| Crystal | Theory | Remark | Effective workfunction Φ$_{eff}$ [eV] |
|---|---|---|---|
| a-Al$_2$O$_3$/crystalline MoAlC$_2$ interface | ML-r²SCAN | a learned potential made the glass; this method failed a lab check | 3.76 |